ML-HSE06 + SOC gives ZnO/In0.125Al0.8125Ga0.0625N on GaN(0001) (remark: this method failed a lab check) a valence band offset (ZnO relative to In0.125Al0.8125Ga0.0625N) of 0.49 eV. ML-HSE06 + SOC gives In0.375Ga0.625As0.125Sb0.875/In0.375Ga0.625As0.3125Sb0.6875 on AlAs0.9375P0.0625(001) (remark: this method failed a lab check) a valence band offset (In0.375Ga0.625As0.125Sb0.875 relative to In0.375Ga0.625As0.3125Sb0.6875) of 0.18 eV. ML-HSE06 + SOC predicts that an Al0.1875Ga0.8125As0.1875P0.8125/GaP0.625As0.375 heterostructure, strained to GaAs (001) (remark: this method failed a lab check) has a valence band offset (Al0.1875Ga0.8125As0.1875P0.8125 relative to GaAs0.375P0.625) of -0.16 eV. ML-HSE06 + SOC gives an In0.5625Ga0.4375As0.0625Sb0.9375/GaSb heterostructure, strained to GaSb (110) (remark: this method failed a lab check) a valence band offset (In0.5625Ga0.4375As0.0625Sb0.9375 relative to GaSb) of 0.17 eV. ML-HSE06 + SOC gives an Al0.75Ga0.25As0.1875Sb0.8125/Zn0.9375Hg0.0625Te heterostructure, strained to GaSb (110) (remark: this method failed a lab check) a valence band offset (Al0.75Ga0.25As0.1875Sb0.8125 relative to Hg0.0625Zn0.9375Te) of 0.37 eV. ML-HSE06 + SOC gives CdS0.5625Se0.4375/InP on GaSb(110) (remark: this method failed a lab check) a valence band offset (CdS0.5625Se0.4375 relative to InP) of -0.70 eV. ML-HSE06 + SOC predicts that a Ge/Mg0.875Cd0.125Se heterostructure, strained to In0.4375Ga0.5625As (001) (remark: this method failed a lab check) has a valence band offset (Ge relative to Cd0.125Mg0.875Se) of 2.19 eV. ML-HSE06 + SOC predicts that a Ga0.3125Al0.6875As/Al0.75In0.25As heterostructure, strained to GaP (001) (remark: this method failed a lab check) has a valence band offset (Al0.6875Ga0.3125As relative to In0.25Al0.75As) of -0.06 eV. ML-HSE06 + SOC predicts that a Ge/In0.625Al0.125Ga0.25As0.375P0.625 heterostructure, strained to Si (001) (remark: this method failed a lab check) has a valence band offset (Ge relative to In0.625Al0.125Ga0.25As0.375P0.625) of 0.77 eV. ML-HSE06 + SOC predicts that a GaAs/In0.4375Ga0.5625As0.8125P0.1875 heterostructure, strained to GaAs (001) (remark: this method failed a lab check) has a valence band offset (GaAs relative to In0.4375Ga0.5625As0.8125P0.1875) of -0.07 eV. ML-HSE06 + SOC gives an In0.5Al0.1875Ga0.3125As/Hg0.5625Cd0.4375S0.875Te0.125 heterostructure, strained to InAs0.625P0.375 (001) (remark: this method failed a lab check) a valence band offset (In0.5Al0.1875Ga0.3125As relative to Hg0.5625Cd0.4375S0.875Te0.125) of 0.52 eV. ML-HSE06 + SOC predicts that GaAs0.875P0.125/In0.1875Al0.8125P on GaAs(001) (remark: this method failed a lab check) has a valence band offset (GaAs0.875P0.125 relative to In0.1875Al0.8125P) of 0.81 eV. ML-HSE06 + SOC predicts that InAs/Al0.75Ga0.25As0.375P0.625 on InAs(001) (remark: this method failed a lab check) has a valence band offset (InAs relative to Al0.75Ga0.25As0.375P0.625) of 0.14 eV. ML-HSE06 + SOC gives In0.6875Ga0.3125As0.5P0.5/In0.75Al0.25As0.75P0.25 on GaAs(001) (remark: this method failed a lab check) a valence band offset (In0.6875Ga0.3125As0.5P0.5 relative to In0.75Al0.25As0.75P0.25) of -0.04 eV. ML-HSE06 + SOC gives Si0.28125Ge0.71875/Ge on Sn(001) (remark: this method failed a lab check) a valence band offset (Si0.28125Ge0.71875 relative to Ge) of -0.12 eV. ML-HSE06 + SOC gives GaSb/Zn0.4375Cd0.4375Mg0.125Se on In0.625Al0.375Sb(001) (remark: this method failed a lab check) a valence band offset (GaSb relative to Zn0.4375Cd0.4375Mg0.125Se) of 1.27 eV.